# ML estimates (not simulated directly)

a-Ni-Ta-P (26 at.% Ta and 8 at.% P, balance Ni) by ML-r2SCAN meta-GGA (remark: a learned potential made the glass) → formation energy -0.25 eV/atom
melt-quenched amorphous Se-Ge (13 at.% Ge, balance Se) by an ML model of a learned potential → density 4.01 g/cm³